Estimated by a model fitted to DFT

PtCoO2(01-12)/PbZrO3(100) interface; ML-estimated r²SCAN+rVV10 (remark: this method failed a lab check: work of separation); interfacial work of separation: 0.84 J/m2
NbSi2(10-10)/AgScSe2(10-10) interface; ML-estimated r²SCAN+rVV10 (remark: this method failed a lab check: work of separation); interfacial work of separation: 1.54 J/m2
Ca(111)/Tl(0001) interface; ML-estimated r²SCAN+rVV10; interfacial work of separation: 1.33 J/m2
Ti5Si3(10-10)/MnIr(110) interface; ML-estimated r²SCAN+rVV10; interfacial work of separation: 4.62 J/m2